Estimated by a model fitted to DFT

Q: What does ML-predicted r2SCAN+rVV10 give for I4/mcm Nb5Si3(110) on top of R-3c IrF3(10-14) (remark: this method failed a lab check: work of separation)?
A: The work of separation is 4.04 J/m².

Task: estimate the ML-predicted r2SCAN+rVV10 result for Pm-3m TbHg(100) on top of Im-3m W(110).
Answer: work of separation 3.41 J/m²

Q: What does ML-predicted r2SCAN+rVV10 give for I4/mcm CuAl2(101) on top of I4/mmm TiAl3(101)?
A: The work of separation is 2.94 J/m².

Task: estimate the ML-predicted r2SCAN+rVV10 result for Fm-3m MnS(100) on top of I-42d CuAlS2(101).
Answer: work of separation 0.56 J/m²